Surrogate-model predictions for possibly hypothetical materials.

ML-HSE06 run on Ag1 F1 Se1 Sr1 (No. 129) finished: predicted energy band gap = 2.04 eV